Machine-learning estimates for materials that may not exist (not first-principles results):

Compound; Space group; Case; Theory; Remark; Result
As2S2Se; R-3m; -; ML-vdW-DF3-opt2; -; predicted band gap 0.52 eV
Bi2OS2(001)/InP(110) heterojunction; -; -; ML-r2SCAN+rVV10 with HSE06 band edges; -; valence offset (film less substrate) -0.29 eV
VHf4C3P2 (0001) surface; P-3m1; -; ML-r²SCAN; -; work function 4.89 eV
YBa16Cl4O3F25; P-1; -; ML-r²SCAN; -; hole mass 22.1 m_e
a-SiAlSrON (22.6 at.% Si, 13.9 at.% Al, 3.2 at.% Sr, 42.9 at.% O and 17.5 at.% N); -; -; an ML model of a learned potential; -; density 2.88 g/cm³
BeZn(CN2)2; P212121; -; ML-r2SCANh; -; electronic permittivity 3.38
stack with a mixed oxide of phosphorus (75%) and sodium (25%) between amorphous SiO2 and amorphous HfO2; -; -; ML-r²SCAN; "a learned potential made the glass; this method failed a lab check; the HfO2 is largely crystalline"; threshold shift -0.829 V
HfO5C2; I-4m2; -; ML-r2SCAN+rVV10; -; predicted band gap 3.30 eV
germanium triphosphide; Im-3; -; ML-r²SCAN; -; mean linear thermal expansion at 300 K 10.1 ppm/K
Zn0.25Cd0.75S0.3125Te0.6875/In0.75Al0.25As0.75Sb0.25 grown on CdSe0.6875Te0.3125(001); -; -; ML-HSE06 + SOC; this method failed a lab check; electron barrier from the first layer into the second -0.39 eV
BiYRb2S4; P2/m; -; ML-r²SCAN; -; electronic permittivity by r2SCAN 5.58
amorphous silicon zirconium aluminum oxide (Zr/(Si+Zr+Al) = 0.07, Al/(Si+Zr+Al) = 0.04); -; -; ML-r2SCAN with HSE06's shift; "a learned potential made the glass; this method failed a lab check"; predicted Tauc gap 6.23 eV
Sn2ZnBeAs4; I-4; Zn_Sn, optimal growth conditions for forming the defect; ML-r2SCAN+rVV10 with HSE06 band edges; further charges may be stable; formation energy with Fermi level in mid gap 0.31 eV
Tb2Ge2O7; Fd-3m; neutral O vacancy, O-rich; ML-r²SCAN; -; defect formation energy 5.45 eV
a-Ga–As–S (9 at.% Ga, 13 at.% As and 78 at.% S); -; -; ML-HSE06; a learned potential made the glass; predicted gap without tail states 2.46 eV
BiCo8O16Sb3F4; P1; -; ML-r2SCAN+U, without spin-orbit coupling, over all directions; -; mean electron mass 1.10 electron masses
Sc5MgO8; R-3m; -; ML-r²SCAN; -; resistivity at 300 K 75 μΩ cm
ScFe3Cr3P4; P-6m2; -; ML-r²SCAN; -; bulk modulus 137 GPa
HgSiS3; Cmc21; -; ML-HSE06+D3; -; predicted band gap 2.56 eV
Zr4RhGe2; I4/mcm; -; ML-r²SCAN; -; plasma frequency 2.44 eV
RuFe4 (110) surface; I4/mmm; -; an ML model of the study of adsorption in HSE06 (starting from r2SCAN's structures); -; adsorption energy of O by HSE06 -0.78 eV
stack with a mixed oxide of neodymium (50%) and titanium (50%) between amorphous SiO2 and amorphous HfO2; -; -; ML-r²SCAN; "a learned potential made the glass; this method failed a lab check; the HfO2 is largely crystalline"; threshold shift -0.301 V
CdS0.8125Se0.1875/InAs0.6875P0.3125 on InP(001); -; -; ML-HSE06 + SOC; this method failed a lab check; hole barrier from the first layer into the second -1.17 eV
caesium niobate (112) surface; Pbcm; from the bulk band edges; ML-HSE06; -; ionization potential 7.90 eV
ordered Mg0.5Zn0.5Se; I-42d; La_Mg; ML-HSE06; further charges may be stable; transition level above valence band (+1/0) 2.98 eV
In2PdCu3Y2; P3m1; -; ML-r²SCAN; -; plasma frequency 4.45 eV
β-Al0.75In0.5Ga0.75O3/β-In0.25Ga1.75O3 on β-Ga2O3(010); -; -; an ML model of a dielectric-dependent hybrid + SOC; this method failed a lab check; electron barrier from the first layer into the second -0.19 eV
GdIn6HfO12; R-3; -; ML-r²SCAN; -; bulk modulus 155 GPa
Eu3Zr2Al6Se16; Pna21; -; ML-r²SCAN; -; mean electron mass 3.7 electron masses
AlP2; Pnnm; -; ML-PBEsol; -; resistivity at 300 K 19.5 μΩ cm
BiAl5P4; Pna21; V_Al; ML-r2SCAN with HSE06 band edges; further charges may be stable; transition level above valence band (+1/0) 0.41 eV
a-Ta–Si (12 at.% Ta and 88 at.% Si, ρ = 2.384 g/cm³); -; -; ML-r2SCAN+rVV10; a learned potential made the glass; Young's modulus 125 GPa